Estimates from a network trained on simulations for real and hypothetical materials (not calculations):

- HfMo<sub>2</sub>(110) with a TiN(100) overlayer: ML-r²SCAN+rVV10 Φ(film) − Φ(substrate) -1.16 eV
- Zr2Nb3Mn (R-3m): ML-DFT-r2SCAN single-crystal elastic constant C44 43.7 GPa